Within ML-PBEsol, ScRh4B2 [#136] is found to have a formation energy per atom of -0.62 eV/atom.